# Machine-learning estimates for real and hypothetical materials

C7H4O3S(112) surface [P2_1/c], from the bulk band edges; ML-DFT-HSE06; ionization potential 6.2 eV
Rb5CeBi4Te10 [C2/m]; ML-r²SCAN+rVV10; bulk modulus 28 GPa
N-doped Cu at 800 K; ML-DFT-r2SCAN; free energy of segregation to grain boundaries -0.6 eV
Cu3Ni4PdPt8 [R3m]; ML-DFT-r2SCAN; bulk modulus 224 GPa